ML-r²SCAN+rVV10 predicts that Ga37As34(0001) (space group P3m1) has a surface energy per unit area of 0.9 J/m2.
ML-r2SCAN predicts that La2ScPb6 (space group I4_1/amd) has a formation energy per atom of -0.5 eV atom⁻¹.
ML-r2SCAN predicts that silicon dissolved at low concentration in fcc Ag has a ΔH_sol (elemental solute reference) of 0.9 eV.
ML-r2SCAN predicts that NbV2Si(110) (space group Ama2) has a work function of 4.0 eV.
ML-r²SCAN+rVV10 with HSE06 band edges predicts that single-layer palladium disulfide in contact with rhodium ditelluride (remark: this method failed a lab check) has an n-type Schottky barrier of 1.0 eV.
ML-r2SCAN gives the nickel monosilicide/zirconia interface (remark: a learned potential made the glass; this method failed a lab check) an EWF of 4.1 eV.
ML-r2SCAN gives the Rh(B) alloy at 550 K a free energy of grain boundary segregation of -1.2 eV.
ML-RPBE predicts that AgCu2SeTe4(102) (space group I-42m) has a CO adsorption energy (RPBE) of -0.3 eV.